Estimates, from a fitted model

Columns: ML-estimated formation enthalpy per atom [eV/at.]; ML-estimated bulk modulus [GPa]
K9Bi13Se24 -0.68 33.9
CaS3 -1.2 41.8
NbAl0.85Cu1.15 -0.28 165
Sr3ZnAs2O9 -2.5 95
ordered In0.5Al0.5 0.02 54
Fe2O -0.8 129
CsCeTe2 -1.7 24.5
Nd2OsS5 -1.6 96
cubic ZnTe2 (Pa-3, No. 205) -0.35 49.7
AgBiSeI2 -0.34 28.2
KDyP4S12 -0.74 19.3
Nb5O7 -2.5 203
IPt3 -0.01 99
LiH2 -0.28 18.1
CsNLi2 -0.24 22.3
K3BH6 (P21/c) -0.36 14.8